Y2Co2SiNi2Pd3 [P-6m2, no. 187] was studied in ML-r2SCAN, where its elastic modulus c12 equals 108 GPa.

YbInCu [P-1, no. 2] was studied in ML-r2SCAN, where its elastic modulus c12 equals 43 GPa.

Within ML-r2SCAN+rVV10, La4SnSbSe2 [P2/m] is found to have an elastic modulus c12 of 32 GPa.

Mg5Sc35Al8Fe32 [P4/mmm, no. 123] was studied in ML-r2SCAN, where its elastic modulus c12 equals 45 GPa.

Within ML-r2SCAN, Mo4Rh5In [P-3m1] is found to have an elastic modulus c12 of 146 GPa.

Within ML-r2SCAN, Y2NbGa3Ge3 [Cmcm] is found to have an elastic modulus c12 of 60 GPa.

Within ML-r2SCAN, Y6MgIn4Ag7 [Amm2, no. 38] is found to have an elastic modulus c12 of 63 GPa.

Within ML-r2SCAN, Y2SrPt4Si3 [P-4m2, no. 115] is found to have an elastic modulus c12 of 83 GPa.